# Output of a DFT surrogate for materials that may not exist

[ML-HSE06 hybrid DFT] YCTe (001) (C2/m, #12), from the bulk band edges: VBM depth below vacuum = 6.15 eV
[ML-r2SCAN+rVV10] R-3m RbLaO2(0001) on P21/m ZrS3(001) (remark: this method failed a lab check): work of separation W_sep = 0.36 J/m²
[an ML model of a learned potential] amorphous As93Al7 oxynitride with 18% N: ρ_mass = 3.83 g/cm³
[ML-HSE06 hybrid DFT] Ge₂MoIrO₆ (Cc, #9): optical dielectric constant = 5.41
[ML-r2SCAN meta-GGA] Ca₄S₃Se (210) (Pmn2₁, #31): VBM depth below vacuum = 5.19 eV
[ML-r2SCAN+rVV10] Na₃Pr₃V₂Sn₃Se₁₁ (P3m1, #156): hole eff. mass = 1.94 mₑ
[ML-HSE06 hybrid DFT] Ba₂HfSe₄ (103) (I4/mmm, #139), from the bulk band edges: VBM depth below vacuum = 5.66 eV
[ML-r2SCANh] ScRe3O12 (R3) (remark: without LO-TO splitting): highest phonon wavenumber at q = 0 (without LO–TO splitting) = 1088 cm⁻¹
[ML-r2SCAN meta-GGA] amorphous YSiTiON (20.4 at.% Y, 9.6 at.% Si, 8.5 at.% Ti, 50.4 at.% O and 11.1 at.% N) (remark: a learned potential made the glass): zero-frequency dielectric constant = 17.5
[ML-r2SCAN+rVV10] amorphous Ge–As–Te–Se (32 at.% Ge, 17 at.% As, 7 at.% Te and 44 at.% Se) (remark: a learned potential made the glass): tensile modulus = 22.8 GPa
[ML-r2SCAN+rVV10] SrCa₂Pb₄S₇ (P1, #1): enthalpy of formation = -1.45 eV atom⁻¹
[ML-DFT (PBEsol)] Y₃Nb₂Co₂P₃ (R-3, #148): shear modulus = 69 GPa
[ML-HSE06 hybrid DFT] CuIn3Al2Se2 (P-4m2): optical dielectric constant = 12.5
[ML-r2SCAN meta-GGA] AcTaO₄ (11-1) (P2/c, #13): VBM depth below vacuum = 6.54 eV
[ML-r2SCAN meta-GGA] Ca₉In₄N (100) (I4/m, #87): surface formation energy = 0.66 J/m²
[ML-HSE06 hybrid DFT] amorphous Ge–As–S (31 at.% Ge, 6 at.% As and 63 at.% S) (remark: a learned potential made the glass): predicted E_gap (excl. tail states) = 2.86 eV
[ML-r2SCAN, quasi-harmonic to first order] Sr₆ZnPbO₉ (I4/mmm, #139): mean linear thermal expansion coefficient at 300 K from r2SCAN = 14.2 ppm/°C
[an ML model of a learned potential] amorphous ScSiAlTiON (17.2 at.% Sc, 10.8 at.% Si, 7.2 at.% Al, 4.8 at.% Ti, 45.1 at.% O and 15 at.% N): ρ_mass = 3.38 g/cm³
[ML-r2SCAN meta-GGA] a-ZrO₂ with a Co₃W overlayer (remark: a learned potential made the glass; this method failed a lab check): Φm,eff = 4.30 eV
[ML-r2SCAN meta-GGA] Cu₂ZnPtO₄ (Cmmm, #65) (remark: without LO-TO splitting): highest phonon wavenumber at q = 0 (without LO–TO splitting) = 718 cm⁻¹
[ML-HSE06 hybrid DFT] Na3Cd2F15 (P21/c): predicted energy band gap = 2.86 eV
[ML-r2SCAN+rVV10 with HSE06 band edges] P6₃/mmc rhenium(10-10) on top of I4₁/a calcium tungstate (101) (remark: this method failed a lab check): barrier height ΦBn = 1.29 eV
[ML-r2SCAN meta-GGA] SrSeO₄ (I4₁/a, #88): predicted energy band gap = 4.59 eV
[ML-r2SCAN meta-GGA] YCuS₂ (P3m1, #156), absolute temperature 300 K: isotopically pure lattice thermal conductivity = 3.9 W m-1 K-1